Estimated by a model fitted to DFT

[surrogate r²SCAN+rVV10] I-43d Y2C3(100) on Fm-3m NiO(100) (remark: this method failed a lab check: work of separation): work of separation W_sep = 1.31 J/m2
[surrogate r²SCAN+rVV10] Im-3m Ta(110) on Fd-3m LaMg2(100): work of separation W_sep = 2.54 J/m2
[surrogate r²SCAN+rVV10] ScPt3 (111) (Pm-3m) deposited on CoPt (100) (P4/mmm): work of separation W_sep = 3.69 J/m2
[surrogate r²SCAN+rVV10] YSi2 (10-11) (P6/mmm) deposited on Tm (10-11) (P63/mmc): work of separation W_sep = 2.49 J/m2
[surrogate r²SCAN+rVV10] TbTe (100) (Fm-3m) deposited on ThP (100) (Fm-3m): work of separation W_sep = 1.4 J/m2
[surrogate r²SCAN+rVV10] PdAs2 (110) (Pa-3) deposited on TaB (010) (Cmcm): work of separation W_sep = 3.58 J/m2
[surrogate r²SCAN+rVV10] V3S (101) (I-42m) deposited on FePt (101) (P4/mmm): work of separation W_sep = 3.67 J/m2
[surrogate r²SCAN+rVV10] NdHg (111) (Pm-3m) deposited on MoP (0001) (P-6m2): work of separation W_sep = 3.35 J/m2